1. monoclinic Zn2CdSnTe3S in Cm: ML-r2SCAN+rVV10 (remark: without LO-TO splitting) highest phonon wavenumber at q = 0 (without LO–TO splitting) 276 cm-1
2. monoclinic NiTi2NbN5 in C2/m, (001)-oriented surface: ML-DFT-r2SCAN work function φ 5.1 eV
3. monoclinic MgGeSe2 in C2/m: ML-DFT-r2SCAN high-frequency relative permittivity 13
4. monoclinic Pb2SnCl8 in C2/m, Vac_Cl migration, ion charge: 1, path: the easiest: ML-HSE06 on a learned potential's paths migration barrier 0.5 eV
5. Fe2VPd in Fm-3m, Pd and V on each other's sites, charge: 0: ML-DFT-r2SCAN antisite pair formation energy (nearby sites) 0.0 eV
6. GaN covered by a-Ta0.6As0.4O2.5: ML-r2SCAN with hybrid band edges (remark: a learned potential made the glass; this method failed a lab check) conduction band offset (CBO, Ta0.6As0.4O2.5 relative to GaN) 1.5 eV
7. amorphous Zr74Hf18Ta8 oxide: ML-r2SCAN with HSE06's shift (remark: a learned potential made the glass; this method failed a lab check) estimated Eg (Tauc) 5.0 eV
8. SrO-doped ZnO glass (18 mol% SrO): ML-DFT-r2SCAN (remark: a learned potential made the glass) dielectric constant κ (static) 12
9. Pb (111)/LaScO3 (010) (orthorhombic perovskite structure) interface: ML-r2SCAN+rVV10 with HSE06 band edges Schottky barrier Φn 2.7 eV
10. 1L α-In2Se3 (octahedral In down) on a ZrSiS electrode: ML-r2SCAN+rVV10 unrelaxed work of adhesion 0.3 J/m2
11. monolayer MoTe2 on HfTe2: ML-r2SCAN+rVV10 with HSE06 band edges (remark: this method failed a lab check) Schottky barrier Φn 1.1 eV
12. amorphous W66Al17Ni17 oxide: ML-DFT-r2SCAN (remark: a learned potential made the glass) dielectric constant κ (static) 9